## LiLaSn2 in Cmcm
ML-r2SCAN results
√⟨v_F²⟩: 5.23 ×10⁵ m/s